Machine-learning estimates, not calculations

crystalline InGaZnO4, with Ga and Zn ordered in rows, B on Zn's site next to a vacancy of O
functional: ML-estimated HSE06
binding energy (attraction positive) for B_Zn(+1) + v_O(+2) → B_Zn–v_O(+3): 0.16 eV

α-quartz SiO2 (space group P3221), B in place of one Si atom paired with Fe at a Si site
functional: surrogate HSE06
remark: shallow levels aren't counted
(+1/0) level measured from the valence band maximum: 0.61 eV

diamond-cubic Ge (space group Fd-3m), P on Ge's site next to interstitial vanadium (V, which isn't a vacancy)
functional: surrogate HSE06
pairing energy (> 0 is attractive) for P_{Ge} (q = +1) + vanadium_{i} (q = +1) ⇌ (P_{Ge}-vanadium_{i}) (q = +2): -0.14 eV

4H-carborundum, substitutional Bi impurity at the C site adjacent to a substitutional vanadium impurity at the Si site
functional: ML-estimated HSE06
binding energy for Bi_C^{+} + vanadium_Si^{0} ⇌ (Bi_C-vanadium_Si)^{+} (positive if bound): 1.05 eV

Sc2O3 (space group Ia-3), interstitial Fe carrying total charge +3, bixbyite
functional: ML-HSE06
energy barrier for diffusion (excluding formation): 1.57 eV

diamond (C), complex of substitutional Al on the C sublattice and an extra, interstitial O atom
functional: ML-HSE06
remark: shallow levels aren't counted
thermodynamic +1/0 level above the valence band: 1.25 eV

bixbyite Y2O3, Zn at an Y site beside a Nb atom occupying an Y site
functional: ML-HSE06
pair binding energy at total charge +1: 0.95 eV

MgO (space group Fm-3m), Ge-on-Mg substitution immediately neighbouring Ga at a site normally held by Mg
functional: estimated HSE06
complex binding energy for total charge -3: 0.24 eV

ZnTe (space group F-43m), interstitial Co atoms in the +2 charge state, zinc-blende
functional: estimated r2SCAN
rate-limiting migration barrier: 0.39 eV

rutile SnO2 (space group P42/mnm), Sr on the Sn sublattice as a nearest neighbour of an extra Mn atom between lattice sites
functional: ML-HSE06
remark: shallow levels aren't counted
ε(+1/0) above the valence band maximum: 2.16 eV

wurtzite BeO, K_Be substitutional defect and Sb at a site normally held by Be on neighbouring sites
functional: surrogate HSE06
remark: shallow levels aren't counted
transition level above valence band (-2/-4): 9.29 eV

hexagonal BN, F on the N site paired with a vacant B site
functional: ML-estimated HSE06
energy lowering upon pairing, F_N(0) + v_B(-1) → F_N–v_B(-1): 5.66 eV

rhombohedral perovskite LaAlO3, Mg on the La site next to P replacing a La atom
functional: ML-predicted HSE06
Fermi-level-dependent binding energy at mid-gap: 0.72 eV

HfO2 (space group P21/c), +2 state of interstitial Pd atoms, monoclinic
functional: ML-estimated r2SCAN
hopping barrier for long-range diffusion: 3.66 eV

β-Si3N4, Ge_Si-Se_N pair
functional: ML-predicted HSE06
remark: shallow levels aren't counted
transition level above valence band (-1/-3): 5.61 eV

zinc-blende GaAs, mobile interstitial Mg, q = 0
functional: estimated HSE06
kinetic barrier to long-range diffusion: 1.22 eV

BAs, Ge interstitial in the 0 charge state, zinc-blende
functional: ML-predicted r2SCAN
migration barrier: 1.38 eV

zircon-type HfSiO4, N-on-O substitution paired with S at a site normally held by O at nearest-neighbour distance
functional: surrogate HSE06
binding energy (positive if they attract) (N_O(-1) + S_O(-2) → N_O–S_O(-3)): -0.43 eV

hexagonal GeO2, B on Ge's site next to N on O's site
functional: ML-HSE06
neutral-state association energy: 1.64 eV

wurtzite GaN, Y-on-Ga substitution directly beside a single Ga interstitial
functional: surrogate HSE06
binding energy (positive if they attract) (between neutral defects): 0.36 eV

In2O3 (space group Ia-3), interstitial Ta diffusion, bixbyite, charge +4
functional: ML-r2SCAN
hopping barrier for long-range diffusion: 1.63 eV

WS2 (space group P63/mmc), interstitial Sn [+2], bulk 2H
functional: estimated HSE06
migration barrier: 1.44 eV

zincite (ZnO), O atom occupying a Zn site next to Sc in place of one Zn atom
functional: ML-estimated HSE06
energy released by the reaction O_Zn(-1) + Sc_Zn(+1) → O_Zn–Sc_Zn(0): 1.2 eV

Pt, Zn on the Pt site paired with a Pt vacancy, fcc
functional: ML-predicted r2SCAN
migration barrier: 1.25 eV